ML-DFT-r2SCAN gives a neutral Te vacancy defect in orthorhombic Cd15PdTe15 (Pmn21, No. 31) (Te-rich conditions) a formation energy of 2.3 eV.

ML-DFT-r2SCAN gives a neutral N vacancy defect in hexagonal CoMoN2 (P63/mmc, No. 194) (N-rich conditions) a formation energy of 1.1 eV.

ML-DFT-r2SCAN gives a neutral Se vacancy defect in rhombohedral Sr3Ga2As2Se2 (R-3m, No. 166) (Se-rich conditions) a formation energy of 5.1 eV.

ML-DFT-r2SCAN gives a neutral N vacancy in ZnGa2ZrN4 (P3m1) (N-rich) a formation energy of 2.3 eV.

ML-r2SCAN+rVV10 predicts that a neutral Se vacancy defect in monoclinic K2NaPaSe4 (P2/m, No. 10) (Se-rich conditions) has a formation energy of 3.6 eV.

ML-r2SCAN+rVV10 gives a neutral Pt vacancy defect in rhombohedral PtAc (R-3m, No. 166) (Pt-rich conditions) a formation energy of 2.5 eV.

ML-DFT-r2SCAN predicts that a neutral Se vacancy defect in orthorhombic Ga5As3Se3 (Pmm2, No. 25) (Se-rich conditions) has a formation energy of 2.0 eV.

ML-r2SCAN+rVV10 predicts that a neutral In vacancy in InGeS3 (P-31m) (In-rich) has a formation energy of 4.8 eV.

ML-r2SCAN+rVV10 gives a neutral Sb vacancy in Ga4SbAs3 (P-43m) (Sb-rich) a formation energy of 3.2 eV.

ML-DFT-r2SCAN gives a neutral As vacancy defect in tetragonal Th4AuAs3 (I4/mmm, No. 139) (As-rich conditions) a formation energy of 4.4 eV.

ML-r2SCAN+rVV10 gives a neutral Bi vacancy defect in trigonal Be3Bi2P4 (P-3m1, No. 164) (Bi-rich conditions) a formation energy of 0.9 eV.

ML-r2SCAN+U gives a neutral O vacancy in NaGdTi2O6 (Pmc21) (O-rich) a formation energy of 5.8 eV.

ML-DFT-r2SCAN gives a neutral O vacancy defect in monoclinic Lu3InAs2P2O16 (P21/c, No. 14) (O-rich conditions) a formation energy of 2.6 eV.

ML-DFT-r2SCAN gives a neutral O vacancy defect in rhombohedral Ba4MnTe2O12 (R-3m, No. 166) (O-rich conditions) a formation energy of 2.6 eV.

ML-DFT-r2SCAN gives a neutral Al vacancy defect in triclinic TlAlSi3O8 (P-1, No. 2) (Al-rich conditions) a formation energy of 13.0 eV.

ML-DFT-r2SCAN gives a neutral Ge vacancy defect in triclinic Hf3GeO8 (P-1, No. 2) (Ge-rich conditions) a formation energy of 9.5 eV.

ML-DFT-r2SCAN predicts that a neutral O vacancy in Bi2(SO3)2(SO4) (C2/c) (O-rich) has a formation energy of 2.5 eV.

ML-DFT-r2SCAN predicts that a neutral Ga vacancy defect in hexagonal BaO6Ga4 (P-6m2, No. 187) (Ga-rich conditions) has a formation energy of 3.1 eV.

ML-DFT-r2SCAN gives a neutral Hf vacancy in NaLiHfN2 (P3m1) (Hf-rich) a formation energy of 9.6 eV.

ML-r2SCAN+U gives a neutral O vacancy defect in tetragonal Cu7NiO8 (P4/mmm, No. 123) (O-rich conditions) a formation energy of 2.4 eV.

ML-DFT-r2SCAN predicts that a neutral vanadium vacancy defect in triclinic VNiTeRh2 (P1, No. 1) (V-rich conditions) has a formation energy of 1.5 eV.

ML-DFT-r2SCAN gives a neutral N vacancy defect in orthorhombic Tb3PuN4 (Cmmm, No. 65) (N-rich conditions) a formation energy of 3.2 eV.

ML-DFT-r2SCAN gives a neutral Tm vacancy defect in tetragonal Tm2Mg3Sb (P4/mmm, No. 123) (Tm-rich conditions) a formation energy of 1.4 eV.

ML-DFT-r2SCAN gives a neutral Au vacancy defect in cubic Ga3Au (Pm-3n, No. 223) (Au-rich conditions) a formation energy of 1.4 eV.